| crystal | space group | method | result |
|---|---|---|---|
| cubic sodium selenide (110) covered by cubic lithium chloride (100), lattice match 2 | - | ML-r2SCAN+rVV10 with HSE06 band edges | valence-band offset (LiCl minus Na2Se) -2.59 eV |
| hexagonal V4SnGeC2 | P-6m2 | ML-r2SCAN meta-GGA | formation energy per atom -0.45 eV per atom |
| trigonal CsSbTeO6 | P-31c | ML-r2SCAN meta-GGA | bulk elastic modulus 56 GPa |
| triclinic SrNi7SnPb7O16 | P-1 | ML-r2SCAN+U+rVV10 | predicted E_gap 1.30 eV |